Crystal	Theory	Remark	Electron barrier from the first layer into the second [eV]
junction between ZnS1−xSex (x = 0.5625) and InxGa1−xAs (x = 0.5), coherently strained to (001)-oriented GaAs	ML-HSE06+SOC	this method failed a lab check	-0.5
junction between Zn0.25Cd0.75S0.5Se0.5 and GaAs1−xSbx (x = 0.1875), coherently strained to (001)-oriented GaP	ML-HSE06+SOC	this method failed a lab check	0.5
MgSe0.75Te0.25/In0.4375Al0.4375Ga0.125As on InP(001)	ML-HSE06+SOC	this method failed a lab check	-0.6
junction between HgxCd1−xTe (x = 0.4375) and ZnxCd1−xTe (x = 0.25), coherently strained to (001)-oriented CdTe	ML-HSE06+SOC	this method failed a lab check	0.6